Machine-learning estimates for possibly hypothetical materials (not first-principles results):

## amorphous Ga26Ge6Si9Se40Te19
an ML model of a learned potential results
density: 4.45 g/cm³

## Ir3Cd2P in P-1
ML-r2SCAN results
energy of formation: -0.24 eV/atom

## cadmium silicon phosphide chalcopyrite, vacancy-mediated Cd self-diffusion, ion charge: 2, path: the easiest
ML-r2SCAN on a learned potential's paths results
migration barrier: 0.73 eV

## zirconium in Im-3m, dilute limit of Mn doping
ML-r2SCAN results
heat of solution from its element: 0.24 eV